These calculated values have been blurred a little, so none is exact

hexagonal La2O3, Si occupying one La site paired with an empty O lattice site at nearest-neighbour distance by approximate HSE06 (remark: a level of v_O(-1) may be missing) → binding energy (positive if they attract) (Si_La(-1) + v_O(-1) → Si_La–v_O(-2)) 0.36 eV
litharge-type SnO, In substituting for Sn adjacent to one F atom in place of a host O atom by approximate HSE06 → binding energy (positive if they attract) (F_O(+1) + In_Sn(-1) → F_O–In_Sn(0)) 0.32 eV
β-Si3N4, substitutional Si on the N sublattice beside C replacing a N atom by approximate HSE06 (remark: the host may rearrange around C_N–Si_N(+4); C_N–Si_N(+4) may not be converged; the host may rearrange around C_N–Si_N(+2)) → position of the +4/+2 level above the VBM 0.63 eV
zinc-blende AlAs [F-43m], V_As vacancy beside Te substituting for As by approximate HSE06 (remark: the host may rearrange around Te_As–v_As(-1); Te_As–v_As can rearrange into a lower defect) → energy of the 0/-1 transition above the valence band top 1.68 eV
wurtzite GaN, Ga_i defect immediately neighbouring substitutional B on the Ga site by approximate HSE06 → pair binding energy (B_Ga(0) + Ga_i(+1) + e⁻ → B_Ga–Ga_i(0)) 4.06 eV
Hf0.5Zr0.5O2 in hafnia's polar orthorhombic form, with Hf and Zr in alternate (001) planes, Si on Hf's site next to W on Hf's site by approximate HSE06 (remark: some electrons of Si_Hf–W_Hf(-6) may be the host's own; Si_Hf–W_Hf(-6) may not be converged; the host may rearrange around Si_Hf–W_Hf(-6); some electrons of Si_Hf(-2) may be the host's own; some electrons of W_Hf(-6) may be the host's own; W_Hf(-6) may not be converged; the host may rearrange around W_Hf(-6)) → binding energy at E_F = the conduction band's bottom -0.33 eV
Cu2O, interstitial H atoms in charge state +1, cuprite by approximate HSE06 → migration enthalpy (in all three dimensions) 0.03 eV
bixbyite In2O3, nearest-neighbour pair of Ga on the In sublattice and an interstitial F atom by approximate HSE06 (remark: Ga_In–F_i can rearrange into a lower defect) → 0/-1 level, VBM-referenced 1.16 eV